Task: estimate the ML-HSE06 result for lanthanum monosilicate in Pnma.
Answer: high-frequency polarizability α∞ 12 Å³ per formula unit